Estimated by a model fitted to DFT

rhombohedral SbI3(01-12)/orthorhombic V2MoO8(010) junction
functional: ML-estimated r2SCAN+rVV10
work of separation W_sep: 0.36 J m⁻²

tetragonal Ta3B2(110)/MgCu2-type NdPt2(110) junction
functional: ML-estimated r2SCAN+rVV10
work of separation W_sep: 4.41 J m⁻²

tetragonal Hf2Ge(101)/A15 Nb3Au(100) junction
functional: ML-estimated r2SCAN+rVV10
work of separation W_sep: 3.96 J m⁻²

hexagonal Pt2Ge(10-10)/orthorhombic Pd2B(101) junction
functional: ML-estimated r2SCAN+rVV10
work of separation W_sep: 3.23 J m⁻²

face-centered cubic Pb(100)/cubic Cu3TaS4(100) junction
functional: ML-estimated r2SCAN+rVV10
remark: this method failed a lab check: work of separation
work of separation W_sep: 0.78 J m⁻²

P4/mmm TiAl(001) on I-42m Cu2HgGeS4(103)
functional: ML-estimated r2SCAN+rVV10
remark: this method failed a lab check: work of separation
work of separation W_sep: 4.16 J m⁻²

Pm-3m NbRh3(110) on Pnma YCrO3(001)
functional: ML-estimated r2SCAN+rVV10
remark: this method failed a lab check: work of separation
work of separation W_sep: 2.79 J m⁻²

hexagonal CrSi2(10-10)/orthorhombic PdP2O6(010) junction
functional: ML-estimated r2SCAN+rVV10
work of separation W_sep: 1.45 J m⁻²

orthorhombic CsPbBr3(010)/orthorhombic Sr3Sn2O7(100) junction
functional: ML-estimated r2SCAN+rVV10
work of separation W_sep: 0.83 J m⁻²

Pnma Sb2Se3(100) on I4/mcm Ba3TiS5(001)
functional: ML-estimated r2SCAN+rVV10
work of separation W_sep: 0.51 J m⁻²

fcc Cu(100)/cubic LaMg2(100) junction
functional: ML-estimated r2SCAN+rVV10
work of separation W_sep: 2.45 J m⁻²

CoAl(110) on WO2(100) (tugarinovite structure)
functional: ML-estimated r2SCAN+rVV10
remark: this method has passed no lab check, and failed one on pairs that react
work of separation W_sep: 2.18 J m⁻²

zircon-type HfSiO4(110)/trigonal Te(10-10) junction
functional: ML-estimated r2SCAN+rVV10
work of separation W_sep: 0.28 J m⁻²

tetragonal Pt2Si(100)/cubic AgBr(100) junction
functional: ML-estimated r2SCAN+rVV10
remark: this method failed a lab check: work of separation
work of separation W_sep: 1.22 J m⁻²

I41/amd WB(001) on Pnma BaH2(100)
functional: ML-estimated r2SCAN+rVV10
remark: this method failed a lab check: work of separation
work of separation W_sep: 2.04 J m⁻²

Cd(0001)/GaN(11−20) stack
functional: ML-estimated r2SCAN+rVV10
remark: this method failed its lab check
work of separation W_sep: 1.03 J m⁻²